Machine-learning estimates, not calculations

cubic HfW2(100)/orthorhombic Bi2O2S(110) by estimated r2SCAN+rVV10 (remark: this method failed a lab check: work of separation) -> work of separation 2.9 J/m^2
tetragonal MgSiAs2(100)/trigonal TiS2(0001) by estimated r2SCAN+rVV10 -> work of separation 0.81 J/m^2
hexagonal Nb2AlC(0001)/hexagonal BeO(0001)A by estimated r2SCAN+rVV10 (remark: this method failed a lab check: work of separation) -> work of separation 2.99 J/m^2
R-3 SbI3(0001) on R-3m RbLuSe2(0001) by estimated r2SCAN+rVV10 -> work of separation 0.31 J/m^2
cubic ScAl3(110)/tetragonal ZnGeAs2(101) by estimated r2SCAN+rVV10 (remark: this method failed a lab check: work of separation) -> work of separation 1.58 J/m^2
tetragonal TiGa3(001)/rhombohedral Sr3V2O8(01-12) by estimated r2SCAN+rVV10 (remark: this method failed a lab check: work of separation) -> work of separation 1.16 J/m^2
cubic Al(110)/orthorhombic ZnCl2(100) by estimated r2SCAN+rVV10 (remark: this method failed a lab check: work of separation) -> work of separation 0.74 J/m^2
C2/c GdNbO4(110) on Fm-3m NaI(100) by estimated r2SCAN+rVV10 -> work of separation 0.53 J/m^2
cubic LaSe(100)/tetragonal PbTiO3(210) by estimated r2SCAN+rVV10 (remark: this method failed a lab check: work of separation) -> work of separation 1.94 J/m^2
trigonal ZrTe2(0001)/hexagonal YGa2(0001) by estimated r2SCAN+rVV10 -> work of separation 2.27 J/m^2
P63/mmc InGaO3(0001) on Fm-3m NaCl(110) by estimated r2SCAN+rVV10 -> work of separation 0.47 J/m^2
cubic CoSi(100)/tetragonal ZnGa2Te4(100) by estimated r2SCAN+rVV10 (remark: this method failed a lab check: work of separation) -> work of separation 0.96 J/m^2